# Surrogate-model predictions for possibly hypothetical materials (not first-principles results)

ML-r²SCAN+rVV10 predicts that Si12H26Br2N2O2 [P-1] has a Pugh's ratio B/G of 2.00. ML-r2SCAN gives hexagonal Ca2ZnGe3 [P6/mmm] a Pugh's ratio B/G of 1.50. ML-r2SCAN predicts that tetragonal Ti2NiAl [P4/mmm] has a Pugh's ratio B/G of 2.45. ML-r2SCAN gives cubic Li3OF [Pm-3m] a Pugh's ratio B/G of 1.259.